Calculated results with some random noise added

Task: estimate the approximate HSE result for a pair made of substitutional W on the Hf site and substitutional La on the Hf site in monoclinic HfO2 [P21/c].
Answer: transition level above valence band (-1/-2) 5.37 eV

Q: What does approximate HSE give for a pair made of substitutional Ge on the Y site and substitutional Ca on the Y site in cubic Y2O3 (remark: some electrons of Ca_Y–Ge_Y(-3) may be the host's own; some electrons of Ca_Y–Ge_Y(-4) may be the host's own)?
A: The transition level above valence band (-3/-4) is 5.37 eV.

Task: estimate the approximate HSE result for Si on As's site next to a vacancy of As in cubic BAs [F-43m] (remark: Si_As–v_As(+1) can rearrange into a lower defect; Si_As–v_As(0) can rearrange into a lower defect; at or just beyond a band edge in HSE06).
Answer: transition level above valence band (+1/0) 0.08 eV

Q: What does approximate HSE give for a pair made of the O self-interstitial and substitutional F on the O site in β-Ga2O3 [C2/m] (remark: the host may rearrange around F_O–O_i(+2); the host may rearrange around F_O–O_i(+1))?
A: The transition level above valence band (+2/+1) is 1.13 eV.